Machine-learning estimates, not calculations

| formula | system | functional | migration barrier [eV] |
|---|---|---|---|
| 3C-SiC | diffusion of C-site Cl via C vacancies, singly positive | ML-r²SCAN | 4.36 |
| rutile GeO2 | diffusion of Ge-site Fe via Ge vacancies, triply negative | ML-predicted HSE06 | 2.85 |
| θ-Al2O3 | diffusion of Al-site Ta via Al vacancies, triply negative | ML-r²SCAN | 2.8 |
| wurtzite AlN | diffusion of N-site Cl via N vacancies, triply positive | surrogate r²SCAN | 4.65 |
| monoclinic HfO2 | interstitial Ru (Ru(i)) diffusion, net charge 0 | estimated HSE06 | 2.62 |
| monoclinic ZrO2 | diffusion of O-site Se via O vacancies, doubly positive | ML-r²SCAN | 2.57 |